{"formula": "Mg2ZnSeS2", "sg": "Cmc21, No. 36", "case": "point defect Li_Zn", "xc": "ML-r2SCAN with HSE06 band edges", "remark": "further charges may be stable", "(-1/0) acceptor level above the valence band [eV]": 1.04}